compound  space group  system  method  remark  result
orthorhombic Os₂Si₃  Pbcn  point defect Sb_Si, at the chemical potential limit most favorable to the defect  ML-r2SCAN with HSE06 band edges  further charges may be stable  formation energy with Fermi level in mid gap 1.0 eV
a-Ta₂₃.₆Ba₈.₇O₆₇.₇  -  -  ML-r2SCAN+rVV10  a learned potential made the glass  formation energy -3.2 eV/atom
a-Si₃₂.₂Sc₁.₃O₆₆.₄  -  -  ML-r2SCAN+rVV10  a learned potential made the glass  Young's modulus 67 GPa
(110)-oriented tetragonal Ga₃Ge₄P₃Sn₂ surface  P4₂/nmc  -  ML-r2SCAN+rVV10  -  surface energy 1.0 J/m²
amorphous iron-hafnium-boron alloy (53 at.% Fe, 10 at.% Hf and 37 at.% B)  -  -  ML-DFT-r2SCAN  a learned potential made the glass  formation energy -0.1 eV/atom
monoclinic CsGeLuSe₃  P2₁/m  -  ML-DFT-HSE06  -  predicted band gap 1.5 eV
Fm-3m Cu(100) on R-3 MgPdF6(01-12)  -  -  ML-r2SCAN+rVV10 with HSE06 band edges  this method failed a lab check  electron barrier 0.8 eV
In₀.₁₂₅Al₀.₈₇₅As/GaP interface on a (110) Al₀.₇₅Ga₀.₂₅As substrate  -  -  ML-HSE06 with spin–orbit coupling  this method failed a lab check  hole barrier from the first layer into the second -0.1 eV
monoclinic CuIr₂Sc₈  C2/m  -  ML-DFT-r2SCAN  -  plasma frequency 1.7 eV
Rh5Cu5B2  F-43m  -  ML-DFT-r2SCAN  -  predicted band gap 0.0 eV
La2OS2  Immm  La migration by the vacancy mechanism, charge: 3, path: the easiest  ML-HSE06 on a learned potential's paths  -  migration barrier 1.5 eV
Hf5GaGe3  P63/mcm  (10-12) surface  ML-DFT-r2SCAN  -  surface energy 1.8 J/m²
GaP/Zn0.9375Cd0.0625Se on GaAs(001)  -  -  ML-HSE06 with spin–orbit coupling  this method failed a lab check  electron barrier from the first layer into the second 0.0 eV
Cs2SeF6  P-3m1  -  ML-DFT-r2SCAN  -  predicted band gap 4.6 eV
tetragonal Hf₅RhSb₂  I4/mcm  -  ML-DFT-r2SCAN  -  plasma frequency 2.7 eV
Pd(111) on top of LiCl(001) (rock salt structure)  -  -  ML-r2SCAN+rVV10 with HSE06 band edges  -  electron barrier 4.3 eV
rhombohedral MgMn₄O₈  R3̄m  -  ML-r2SCAN+U  -  hole mass 2.5 m_e
tetragonal BeHg₄S₅  I4̄m2  -  ML-r2SCAN+rVV10  -  energy of formation -0.4 eV per atom
TiSe₂(0001)/SnO₂(100) stack  -  -  ML-r2SCAN+rVV10 with HSE06 band edges  this method failed a lab check  electron barrier 0.0 eV
monoclinic Sc₈Se₂₄Sn₃Te₂₁  P2₁  -  ML-DFT-r2SCAN  -  electronic permittivity 11
amorphous SiO₂/HfO₂ with a mixed-oxide dipole layer (75% Sc, 25% Y)  -  -  ML-DFT-r2SCAN  a learned potential made the glass; this method failed a lab check; the HfO2 is largely crystalline  threshold shift -0.19 V
LaCu6Si2  I4/mmm  -  ML-DFT-r2SCAN  -  bulk modulus 126 GPa
NiSi₂(111)/1L PdS₂ junction  -  -  ML-r2SCAN+rVV10 with HSE06 band edges  this method failed a lab check  electron barrier 0.7 eV
LaTe on AlGaN2(0001)  -  -  ML-DFT-r2SCAN  -  interface energy 1.1 J/m²